# Estimates from a network trained on simulations for real and hypothetical materials

Formula	Space group	Functional	Stiffness coefficient c44 [GPa]
MnNi6Ge	P-62m	ML-r2SCAN	79.0
Ca2AgGa4Al3	P-4m2	ML-r2SCAN	36.5
YZnPd2In2	P-3m1	ML-r2SCAN	17.8
PrY(BO3)2	R-3	ML-r2SCAN	47.9